Ti(H2PO4)2·2H2O (P2_1/c, no. 14) by ML-hybrid DFT (HSE06) => ε∞ 2.6
melt-quenched amorphous germanium indium titanium oxide (In/(Ge+In+Ti) = 0.4, Ti/(Ge+In+Ti) = 0.08) by ML-DFT (r2SCAN) (remark: a learned potential made the glass) => static relative permittivity 12
Ag3SbTe2S2 (C2) by ML-r²SCAN and r²SCAN+rVV10 => static k value 15
Fr2NaAgSe2 (Ibam) by ML-r²SCAN+rVV10 => hole eff. mass 1.3 m_e
TbTiTaN4 (Pnma, no. 62) by ML-r²SCAN+rVV10 => conduction-band effective mass 0.6 m_e
amorphous SiO2–HfO2 dielectric stack incorporating an interlayer of silicon oxide by ML-DFT (r2SCAN) (remark: a learned potential made the glass; this method failed a lab check; the HfO2 is largely crystalline) => Vt shift -0.11 V
a-ZnO/InGaAs2 insulator-semiconductor interface by ML-r²SCAN with hybrid band edges (remark: a learned potential made the glass; this method failed a lab check) => ΔEc (insulator relative to the semiconductor) 0.3 eV
C12H12O3 (P-1) by ML-r²SCAN+rVV10 => enthalpy of formation -0.2 eV/atom
La-doped Rh at 450 K by ML-DFT (r2SCAN) => GB segregation free energy -1.8 eV
melt-quenched amorphous boron hafnium tantalum oxide (Hf/(B+Hf+Ta) = 0.28, Ta/(B+Hf+Ta) = 0.17) by ML-r²SCAN with HSE06's shift (remark: a learned potential made the glass; this method failed a lab check) => predicted Tauc optical gap 5.2 eV
Sr2GaRuO6 (Fm-3m, no. 225) by ML-hybrid DFT (HSE06) => predicted energy gap 2.2 eV
BaHCl(001) (P4/nmm) on a RbBr(100) (Fm-3m) substrate by ML-r²SCAN+rVV10 (remark: this method failed a lab check) => W_sep 0.3 J/m²
amorphous La0.7Nb0.3O1.8 on SiGe3 by ML-r²SCAN with hybrid band edges (remark: a learned potential made the glass; this method failed a lab check) => ΔEc (insulator relative to the semiconductor) 2.1 eV
Mg2Au2Al (P4/mbm, no. 127) by ML-DFT (r2SCAN) => incompressibility 87 GPa
melt-quenched amorphous N-Zn-B (17 at.% Zn and 16 at.% B, balance N) by ML-DFT (r2SCAN) (remark: a learned potential made the glass) => density (d) 3.8 g cm⁻³
Ni5In3 (I-42m, no. 121) by ML-DFT (r2SCAN) (remark: without LO-TO splitting) => maximum zone-center phonon frequency (no LO-TO splitting) 257 1/cm